Machine-learning estimates, not calculations

Compound & Theory & Remark & Work of separation per unit area [J/m2] \\
\hline
Fm-3m Al(111) on I4/mmm Li2CN2(101) & surrogate r2SCAN+rVV10 & this method failed a lab check: work of separation & 0.42 \\